Surrogate-model predictions

With ML-r2SCAN+rVV10, we obtain for trigonal Li₂ZrF₆ (10-10)/P-AuBr (001) a work of separation of 0.18 J/m².